Estimates from a network trained on simulations (not simulated directly):

We ran ML-r2SCAN with hybrid band edges on an a-Ta0.9Sc0.1O2.4/1L MoTe2 stack (remark: a learned potential made the glass; this method failed a lab check) and found that its electron barrier height is 0.6 eV.